Learned estimates of DFT results for known or invented materials (not simulated directly).

ML-r2SCAN with HSE06 band edges gives an arsenic self-interstitial in AlAs (space group P-3, #147) (at the allowed chemical potentials that minimize its formation energy) (remark: further charges may be stable) a formation energy with the Fermi level at midgap of 2.44 eV.
ML-r2SCAN with HSE06 band edges predicts that Cu on Au's site in TlAu3S2 (space group P-3m1) (in the growth that favours it most) (remark: further charges may be stable) has a formation energy with the Fermi level at midgap of 0.24 eV.
an ML model of the study of a defect (r2SCAN, against HSE06's band edges) predicts that a hydrogen interstitial defect in GaP<sub>2</sub> (space group P2<sub>1</sub>/c, #14) (remark: further charges may be stable) has a defect formation energy (DFE) with E<sub>F</sub> at the center of the band gap, under defect-favoring growth conditions of 1.67 eV.
ML-r2SCAN with HSE06 band edges gives an oxygen vacancy defect in Mg<sub>2</sub>Li<sub>3</sub>SbO<sub>6</sub> (space group C2/m, #12) (at the allowed chemical potentials that minimize its formation energy) (remark: further charges may be stable) a formation energy with the Fermi level at midgap of 1.81 eV.
ML-r2SCAN+rVV10 with HSE06 band edges predicts that a phosphorus vacancy defect in InMgPS (space group R3m, #160) (at the allowed chemical potentials that minimize its formation energy) (remark: further charges may be stable) has a formation energy with the Fermi level at midgap of 2.08 eV.
an ML model of the study of a defect (r2SCAN, against HSE06's band edges) gives sulfur substituting for nitrogen in GaN (space group P6<sub>3</sub>mc, #186) (remark: further charges may be stable) a defect formation energy (DFE) with E<sub>F</sub> at the center of the band gap, under defect-favoring growth conditions of 0.98 eV.
ML-r2SCAN with HSE06 band edges gives interstitial H in BaO (space group Fm-3m) (in the growth that favours it most) (remark: further charges may be stable) a formation energy with the Fermi level at midgap of 0.43 eV.
ML-r2SCAN with HSE06 band edges predicts that a hydrogen interstitial defect in Co<sub>2</sub>S<sub>3</sub> (space group Pbcn, #60) (at the allowed chemical potentials that minimize its formation energy) (remark: further charges may be stable) has a formation energy with the Fermi level at midgap of 1.66 eV.
ML-r2SCAN with HSE06 band edges gives a lutetium vacancy defect in Lu<sub>2</sub>Pb<sub>4</sub>O<sub>7</sub> (space group P2<sub>1</sub>, #4) (at the allowed chemical potentials that minimize its formation energy) (remark: further charges may be stable) a formation energy with the Fermi level at midgap of 2.67 eV.
ML-r2SCAN with HSE06 band edges predicts that silicon substituting for vanadium in V<sub>3</sub>LaO<sub>9</sub> (space group P2<sub>1</sub>/m, #11) (at the allowed chemical potentials that minimize its formation energy) (remark: further charges may be stable) has a formation energy with the Fermi level at midgap of 1.70 eV.
ML-r2SCAN+rVV10 with HSE06 band edges gives arsenic substituting for selenium in Y<sub>2</sub>Se<sub>3</sub> (space group Fddd, #70) (at the allowed chemical potentials that minimize its formation energy) (remark: further charges may be stable) a formation energy with the Fermi level at midgap of 1.34 eV.
an ML model of the study of a defect (r2SCAN, against HSE06's band edges) predicts that copper substituting for tungsten in WO<sub>3</sub> (space group Pnma, #62) (remark: further charges may be stable) has a defect formation energy (DFE) with E<sub>F</sub> at the center of the band gap, under defect-favoring growth conditions of 4.39 eV.
ML-r2SCAN with HSE06 band edges predicts that a tantalum self-interstitial in TaRb<sub>5</sub>O<sub>5</sub> (space group C2/m, #12) (at the allowed chemical potentials that minimize its formation energy) (remark: further charges may be stable) has a formation energy with the Fermi level at midgap of 3.17 eV.
ML-r2SCAN with HSE06 band edges gives a calcium self-interstitial in WCa<sub>3</sub>O<sub>6</sub> (space group P2<sub>1</sub>/c, #14) (at the allowed chemical potentials that minimize its formation energy) (remark: further charges may be stable) a formation energy with the Fermi level at midgap of 1.32 eV.
an ML model of the study of a defect (r2SCAN, against HSE06's band edges, with one trapped carrier's self-interaction removed) predicts that a sodium interstitial defect in ordered Ga<sub>0.2</sub>Al<sub>0.8</sub>N (space group I-4, #82) (remark: further charges may be stable) has a defect formation energy (DFE) with E<sub>F</sub> at the center of the band gap, under defect-favoring growth conditions of 4.60 eV.
an ML model of the study of a defect (r2SCAN, against HSE06's band edges) gives Mg on Al's site in AlN (space group P63mc) (remark: further charges may be stable) a defect formation energy (DFE) with E<sub>F</sub> at the center of the band gap, under defect-favoring growth conditions of 0.47 eV.
an ML model of the study of a defect (r2SCAN+rVV10, against HSE06's band edges) predicts that a hydrogen interstitial defect in SnGa<sub>4</sub>Sb<sub>2</sub>Te (space group I-42m, #121) (remark: further charges may be stable) has a defect formation energy (DFE) with E<sub>F</sub> at the center of the band gap, under defect-favoring growth conditions of 1.76 eV.
an ML model of the study of a defect (r2SCAN, against HSE06's band edges) predicts that a zirconium interstitial defect in α-CaF<sub>2</sub> (remark: further charges may be stable) has a defect formation energy (DFE) with E<sub>F</sub> at the center of the band gap, under defect-favoring growth conditions of -0.51 eV.
ML-r2SCAN with HSE06 band edges gives lithium substituting for mercury in SnHgCu<sub>2</sub>S<sub>4</sub> (space group I-42m, #121) (at the allowed chemical potentials that minimize its formation energy) (remark: further charges may be stable) a formation energy with the Fermi level at midgap of 0.32 eV.
ML-r2SCAN with HSE06 band edges gives strontium substituting for gallium in ordered Ga<sub>0.25</sub>In<sub>0.75</sub>N (space group Pmn2<sub>1</sub>, #31) (at the allowed chemical potentials that minimize its formation energy) (remark: further charges may be stable) a formation energy with the Fermi level at midgap of 3.35 eV.
ML-r2SCAN with HSE06 band edges predicts that Cs on Sr's site in SrY2S4 (space group Pnma) (in the growth that favours it most) (remark: further charges may be stable) has a formation energy with the Fermi level at midgap of 0.61 eV.
an ML model of the study of a defect (r2SCAN, against HSE06's band edges) gives Ti on Ag's site in Ag3Cu3P2S8 (space group P1) (remark: further charges may be stable) a defect formation energy (DFE) with E<sub>F</sub> at the center of the band gap, under defect-favoring growth conditions of 2.98 eV.
an ML model of the study of a defect (r2SCAN, against HSE06's band edges) predicts that bismuth substituting for silicon in HgCuAgSiSe<sub>4</sub> (space group I-4, #82) (remark: further charges may be stable) has a defect formation energy (DFE) with E<sub>F</sub> at the center of the band gap, under defect-favoring growth conditions of 1.12 eV.
an ML model of the study of a defect (r2SCAN, against HSE06's band edges) gives an iron interstitial defect in Y<sub>2</sub>Si<sub>2</sub>O<sub>7</sub> (space group P2<sub>1</sub>/c, #14) (remark: further charges may be stable) a defect formation energy (DFE) with E<sub>F</sub> at the center of the band gap, under defect-favoring growth conditions of 2.65 eV.
ML-r2SCAN with HSE06 band edges gives F on O's site in SnTa2O6 (space group C2/c) (in the growth that favours it most) (remark: further charges may be stable) a formation energy with the Fermi level at midgap of 0.29 eV.
ML-r2SCAN with HSE06 band edges gives zirconium substituting for yttrium in YF<sub>3</sub> (space group P6<sub>3</sub>/m, #176) (at the allowed chemical potentials that minimize its formation energy) (remark: further charges may be stable) a formation energy with the Fermi level at midgap of -1.42 eV.
ML-r2SCAN+rVV10 with HSE06 band edges gives nickel substituting for magnesium in MgSe (space group P6<sub>3</sub>mc, #186) (at the allowed chemical potentials that minimize its formation energy) (remark: further charges may be stable) a formation energy with the Fermi level at midgap of 0.82 eV.
ML-r2SCAN+rVV10 with HSE06 band edges gives interstitial S in Bi2S3 (space group C2/m) (in the growth that favours it most) (remark: further charges may be stable) a formation energy with the Fermi level at midgap of 0.83 eV.
ML-r2SCAN+rVV10 with HSE06 band edges predicts that N on Se's site in Ge4Se9 (space group Pca21) (in the growth that favours it most) (remark: further charges may be stable) has a formation energy with the Fermi level at midgap of 2.73 eV.
ML-r2SCAN with HSE06 band edges predicts that indium substituting for strontium in SnSrO<sub>3</sub> (space group I4/mcm, #140) (at the allowed chemical potentials that minimize its formation energy) (remark: further charges may be stable) has a formation energy with the Fermi level at midgap of 0.34 eV.
ML-r2SCAN with HSE06 band edges predicts that Cu on Zn's site in AgZn2AlS4 (space group I-42m) (in the growth that favours it most) (remark: further charges may be stable) has a formation energy with the Fermi level at midgap of 0.01 eV.
ML-r2SCAN+rVV10 with HSE06 band edges gives chlorine substituting for tellurium in GeSb<sub>2</sub>Te<sub>4</sub> (space group R3m, #160) (at the allowed chemical potentials that minimize its formation energy) (remark: further charges may be stable) a formation energy with the Fermi level at midgap of 0.83 eV.